Properties predicted by machine learning for possibly hypothetical materials

- Cu1 Hf2 Ir2 Ni1 Ru2 in F-43m, No. 216: ML-r2SCAN spin polarisation of the current 15 %
- Ba4 O10 Sn3 in I4/mmm, No. 139, substitutional lanthanum on the barium site, in the growth that favours it most: ML-r2SCAN with HSE06 band edges (remark: further charges may be stable) defect formation energy ΔH$_{D}$,q (q = +1, E$_{F}$ = E$_{V}$) -2.85 eV
- Ga1 La2 Ni4 Ti1 in P-3m1, No. 164: ML-r2SCAN ρλ product along the best axis 10.7 ×10⁻¹⁶ Ω m²
- Ag6InHf in Pmm2: ML-r2SCAN atomization energy per atom with SOC 3.27 eV/atom
- Al3 Mo16 V1 in Cmmm, No. 65: ML-r2SCAN absorptance averaged over the solar spectrum in the opaque limit 35.0 %
- Ir1 O3 Te8 in C2/m, No. 12: ML-r2SCAN+rVV10 width of the hyperbolic frequency range 0.087 eV
- Ba4 Ca1 O15 Zr5 in R-3m, No. 166: ML-r2SCAN density-of-states mass m$_{d}$* for holes 5.3 m₀
- I1 Pr3 S8 Te2 in C2/c, No. 15: ML-r2SCAN vibrational Helmholtz energy A$_{vib}$ at 50 K 30.8 meV atom⁻¹